Surrogate-model predictions

We ran estimated r2SCAN+rVV10 on tetragonal TiAl(101) with an orthorhombic TiSi(001) overlayer and found that its work of interfacial separation is 3.08 J/m^2.
When cubic FeNi3(110) with a tetragonal Nb5Se4(110) overlayer is calculated with estimated r2SCAN+rVV10, the work of interfacial separation is 2.58 J/m^2.